Machine-learned estimates follow: all values approximate what the named method would give, and none is a calculation or measurement. Some random noise has been added.

Our ML-r2SCAN estimate of the best-site segregation energy (interface minus semiconductor interior) for the Se-on-Si substitution at the plane of contact between Pd (fcc) and Si(110) (remark: an idealized interface) is -2.13 eV.
Checked the ML-r2SCAN minimum segregation energy (interface minus semiconductor interior, at the most favourable site) for interstitial Ni at the Si(110) face beneath a layer of ZrB12 (remark: an idealized interface) and got -0.8 eV.
For a single Ni interstitial where Au meets Si(110) (remark: an idealized interface), the segregation energy (negative when the best interface site is more stable than a site inside the semiconductor) at the ML-r2SCAN level of theory is -0.83 eV.
Going by ML-r2SCAN, the segregation energy (best interface site versus semiconductor bulk, negative values favour pile-up) for In at a site normally held by Si located at the Si(110)/Ti (hcp) boundary (remark: an idealized interface) should be -1.3 eV.
Method: ML-r2SCAN; property: segregation energy; structure: a single F interstitial at an interface site in the Re (hcp)/Si(110) stack (remark: an idealized interface); value: about -1.35 eV.
Within the ML-r2SCAN approximation, the interface segregation energy (referenced to the dopant inside the semiconductor, negative if the best interface site attracts it) for the C-on-Si substitution at the junction of Ni4B3 and Si(001) (remark: an idealized interface) takes the value -0.6 eV.
Within the ML-r2SCAN approximation, the interfacial dopant segregation energy for the Cr interstitial at the plane of contact between Yb3Si5 (AlB2 type with ordered vacancies) and SiGe(001) (remark: an idealized interface) takes the value -1.5 eV.
Q: What is the ML-r2SCAN dopant segregation energy (positive if the dopant prefers the semiconductor interior to every interface site) for the C_Ge substitutional defect at an interface site in the Au (fcc)/Ge(001) stack (remark: an idealized interface)? A: -0.3 eV.
When an interface between Cr (bcc) and Si(001) containing an interstitial W atom (remark: an idealized interface) is treated with ML-r2SCAN, the bulk-to-interface transfer energy (dopant energy at the best interface site minus that in the semiconductor) is -2.9 eV.
The ML-r2SCAN functional places the interfacial dopant segregation energy for the H interstitial at the Ge(001) face beneath a layer of SrSi (remark: an idealized interface) at about -1.2 eV.
We report the ML-r2SCAN minimum segregation energy (interface minus semiconductor interior, at the most favourable site) for one Ni atom in an interstitial position at the buried interface of Ru-covered Si(111) (remark: an idealized interface) as -1.31 eV.
ML-r2SCAN | an interstitial Ta atom sitting between the K film and the Si(001) surface (remark: an idealized interface) | interface segregation energy (lowest-energy interface site minus semiconductor bulk site) | -1.71 eV
ML-r2SCAN best-site segregation energy (interface minus semiconductor interior) for substitutional In on the Si site at the CuSe2/Si(001) interface (remark: an idealized interface): -1.63 eV.
